These calculated values have been blurred a little, so none is exact.

Using approximate HSE06, we find that the ε(1+/0) − E_v for the As–N complex (As_Ge–N_O) in tetragonal GeO₂ is about 1.8 eV.
System: the Au–H complex (Au_Si–Hᵢ) in diamond cubic Si; functional: approximate HSE06; ε(1+/0) − E_v: about -0.46 eV.
Q: What is the approximate PBE0 ε(3+/1+) − E_v for the F–vacancy complex (F_O–Vac_O) in alpha-quartz SiO₂ (remark: F_O–v_O(+3) may not be converged)? A: about 2.03 eV.
Approximate r2SCAN predicts the ε(1+/0) − E_v for the Mg–vacancy complex (Mg_In–Vac_In) in bixbyite In₂O₃ (remark: the host may rearrange around Mg_In–v_In(+1)) to be 0.35 eV.
In the approximate HSE06 description of C on B's site next to N on B's site in h-BN (P63/mmc), the ε(2+/1+) − E_v is about 0.60 eV.
For the ε(1+/0) − E_v of the Li–vacancy complex (Li_Ga–Vac_O) in beta-Ga₂O₃, approximate r2SCAN yields 0.12 eV.
Note on the Ga–vacancy complex (Ga_Zr–Vac_O) in monoclinic ZrO₂: ε(2+/1+) − E_v with approximate r2SCAN is 0.14 eV.
Question: For the O–O complex (O_N–O_N) in wurtzite GaN, what is the ε(2+/0) − E_v in approximate r2SCAN? Answer: 2.4 eV.
Turning to the Ga–Zn complex (Ga_Al–Zn_Al) in wurtzite AlN (#186), the approximate r2SCAN ε(1+/0) − E_v amounts to about -0.32 eV.
For a system consisting of the Si–vacancy complex (Si_B–Vac_N) in zincblende BN, the approximate PBE0 ε(1+/0) − E_v is about 3.1 eV.
For the N–N complex (N_O–N_O) in cubic Y₂O₃, we find the approximate r2SCAN ε(3+/2+) − E_v to be 0.5 eV.
The approximate r2SCAN data give the ε(1+/0) − E_v for the Re–vacancy complex (Re_W–Vac_W) in 2H-WSe₂ (remark: at or just beyond a band edge in HSE06) as about -0.33 eV.
Approximate r2SCAN predicts the ε(2+/0) − E_v for the H–H complex (Hᵢ–Hᵢ) in h-BN (#194) (remark: H_i–H_i(+2) is lower with its parts further apart) to be about 0.42 eV.
The ε(0/1−) − E_v that approximate PBE0 assigns to the C–In complex (C_O–In_Ga) in beta-Ga₂O₃ (#12) is 4.00 eV.
As for the N–Si complex (N_P–Si_Ga) in 3C-GaP, the ε(1+/0) − E_v with approximate r2SCAN comes out at 1.3 eV.
